Calculated results with some random noise added

monoclinic HfO2 [P21/c], S substitutional on O neighboring a Si substitutional on Hf / approximate HSE06 (remark: S_O–Si_Hf(+4) has rearranged away from the named sites; a level of S_O–Si_Hf may be missing) / (4+/0) defect level above the top of the valence band 2.62 eV
θ-Al2O3 [C2/m], F on O's site next to Mg on Al's site / approximate HSE06 / (0/2-) defect level above the top of the valence band 6.06 eV
ordered Hf0.5Zr0.5O2 [Pc], Al substitutional on Zr neighboring a Sr substitutional on Hf, an ordered alloy / approximate HSE06 (remark: the host may rearrange around Al_Zr–Sr_Hf(0); the host may rearrange around Al_Zr–Sr_Hf(-1)) / (0/-) defect level above the top of the valence band 1.28 eV
4H-SiC [P63mc], B substitutional on C neighboring a P substitutional on Si / approximate HSE06 / (+/0) defect level above the top of the valence band 0.14 eV
baddeleyite (ZrO2), Cl substitutional on O neighboring a N substitutional on O / approximate HSE06 (remark: Cl_O–N_O(+5) may not be converged) / (5+/3+) defect level above the top of the valence band 1.48 eV
wurtzite AlN [P63mc], Sc on Al's site next to interstitial N / approximate HSE06 / (2+/+) defect level above the top of the valence band 0.58 eV